Values estimated by a neural network for real and hypothetical materials

## amorphous silicon lanthanum yttrium oxide (La/(Si+La+Y) = 0.28, Y/(Si+La+Y) = 0.26)
ML-HSE06 hybrid DFT results
remark: a learned potential made the glass
estimated electronic band gap taking tail states into account: 5.7 eV

## a-Ge–As–S (25 at.% Ge, 11 at.% As and 64 at.% S)
ML-r2SCAN+D3 results
remark: a learned potential made the glass
estimated E_gap (excl. tail states): 2.3 eV

## amorphous Ti49Mg39Si12 oxide
ML-r2SCAN meta-GGA results
remark: a learned potential made the glass
estimated electronic band gap taking tail states into account: 3.1 eV

## amorphous silicon lanthanum scandium tantalum oxide (La/(Si+La+Sc+Ta) = 0.26, Sc/(Si+La+Sc+Ta) = 0.17, Ta/(Si+La+Sc+Ta) = 0.11)
ML-HSE06 hybrid DFT results
remark: a learned potential made the glass
estimated electronic band gap taking tail states into account: 5.5 eV

## amorphous Si92Ta8 oxide
ML-HSE06 hybrid DFT results
remark: a learned potential made the glass
estimated electronic band gap taking tail states into account: 6.0 eV

## amorphous aluminum silicon yttrium oxide (Si/(Al+Si+Y) = 0.43, Y/(Al+Si+Y) = 0.05)
ML-r2SCAN meta-GGA results
remark: a learned potential made the glass
estimated electronic band gap taking tail states into account: 4.5 eV

## amorphous silicon aluminum oxide (Al/(Si+Al) = 0.37)
ML-r2SCAN meta-GGA results
remark: a learned potential made the glass
estimated electronic band gap taking tail states into account: 4.7 eV

## a-Ga–Sb–S (31 at.% Ga, 17 at.% Sb and 52 at.% S)
ML-HSE06 hybrid DFT results
remark: a learned potential made the glass
estimated E_gap (excl. tail states): 2.3 eV

## a-SiSrTiTaON (23.8 at.% Si, 9.2 at.% Sr, 3.1 at.% Ti, 2.3 at.% Ta, 47.4 at.% O and 14.2 at.% N)
ML-HSE06 hybrid DFT results
remark: a learned potential made the glass
estimated electronic band gap taking tail states into account: 3.6 eV

## a-Ge–Si–Te–Se (15 at.% Ge, 28 at.% Si, 52 at.% Te and 5 at.% Se)
ML-r2SCAN+D3 results
remark: a learned potential made the glass
estimated E_gap (excl. tail states): 1.3 eV

## a-Ga–As–S (14 at.% Ga, 5 at.% As and 81 at.% S)
ML-HSE06 hybrid DFT results
remark: a learned potential made the glass
estimated E_gap (excl. tail states): 2.4 eV

## amorphous Si57Sr35Al5Mo3 oxide
ML-HSE06 hybrid DFT results
remark: a learned potential made the glass
estimated electronic band gap taking tail states into account: 5.0 eV

## a-Ga–As–Te–S (12 at.% Ga, 9 at.% As, 33 at.% Te and 46 at.% S)
ML-HSE06 hybrid DFT results
remark: a learned potential made the glass
estimated E_gap (excl. tail states): 1.5 eV

## amorphous As37Ge9Se43S11
ML-r2SCAN+D3 results
remark: a learned potential made the glass
estimated E_gap (excl. tail states): 1.7 eV

## a-Ga–Sb–Se (52 at.% Ga, 12 at.% Sb and 36 at.% Se)
ML-r2SCAN+D3 results
remark: a learned potential made the glass
estimated E_gap (excl. tail states): 1.6 eV

## a-As–Se–S (35 at.% As, 46 at.% Se and 19 at.% S)
ML-HSE06 hybrid DFT results
remark: a learned potential made the glass
estimated E_gap (excl. tail states): 2.3 eV

## a-Ge–As–Se (59 at.% Ge, 18 at.% As and 23 at.% Se)
ML-r2SCAN+D3 results
remark: a learned potential made the glass
estimated E_gap (excl. tail states): 1.3 eV

## amorphous As20Sb20Ge11Se40S9
ML-HSE06 hybrid DFT results
remark: a learned potential made the glass
estimated E_gap (excl. tail states): 2.0 eV

## amorphous Ge35As22S43
ML-r2SCAN+D3 results
remark: a learned potential made the glass
estimated E_gap (excl. tail states): 1.6 eV

## amorphous silicon aluminum oxide (Al/(Si+Al) = 0.13)
ML-r2SCAN meta-GGA results
remark: a learned potential made the glass
estimated electronic band gap taking tail states into account: 5.1 eV

## a-Ga–Ge–Sb–Se (7 at.% Ga, 15 at.% Ge, 11 at.% Sb and 67 at.% Se)
ML-HSE06 hybrid DFT results
remark: a learned potential made the glass
estimated E_gap (excl. tail states): 2.2 eV

## amorphous Ta65Be18Ge17 oxide
ML-HSE06 hybrid DFT results
remark: a learned potential made the glass
estimated electronic band gap taking tail states into account: 4.7 eV

## amorphous aluminum silicon titanium oxide (Si/(Al+Si+Ti) = 0.33, Ti/(Al+Si+Ti) = 0.17)
ML-r2SCAN meta-GGA results
remark: a learned potential made the glass
estimated electronic band gap taking tail states into account: 3.1 eV

## amorphous Ge28Si25Sb6S31Te10
ML-HSE06 hybrid DFT results
remark: a learned potential made the glass
estimated E_gap (excl. tail states): 1.8 eV